Estimates, from a fitted model

Columns: ML-estimated thermal conductivity [W/m·K]; ML-estimated enthalpy of formation [eV/atom]; ML-estimated bulk modulus [GPa]
Cu8Se7O is 4.43 -0.22 61
LaPdSO is 4.04 -2.20 100
Mg3Si2Al6 is 29.5 -0.09 66
Ho3SbO7 is 1.70 -3.30 160
La6HgGe2Pd3S17 is 0.90 -1.52 65
K0.4Rb0.6LuW2O8 is 2.54 -2.68 100
strontium praseodymium aluminum oxide (SrPrAl3O7) is 2.49 -3.53 110
cobalt barium telluride (Co0.92Ba0.08Te2) is 7.4 -0.32 80
cesium terbium zinc sulfide (Cs2Tb2ZnS5) is 1.02 -1.93 38
orthorhombic lanthanum lutetium selenide (LaLuSe3) (Cmcm) is 1.23 -2.15 66
CrSnTe3 is 1.20 -0.31 33
Y6Al2GeO14 is 2.93 -3.61 150
monoclinic SrMgGe2O6 (C2/c) is 4.11 -2.58 100
K3AsSe4 is 0.88 -0.94 17
samarium indium phosphide (SmInP2) is 4.86 -0.97 79
rubidium palladium fluoride (Rb3PdF7) is 0.91 -2.39 28
potassium thulium tungsten oxide (KTmW2O8) is 2.91 -2.71 110
Br0.4Cl0.6F3 is 0.94 -0.70 9
potassium rubidium telluride (K1.9Rb0.1Te) is 1.94 -1.21 15
SnAsTe3 (R-3) is 0.65 -0.14 34
magnesium zinc oxide (Mg0.74Zn0.26O) is 9.7 -2.78 160
CsNdGa4S8 is 0.85 -1.30 36
ZrCuSn is 15.7 -0.48 100
CeFe4P11.2As0.8 is 11.8 -0.63 140
ClCuRu2 is 19.4 -0.16 110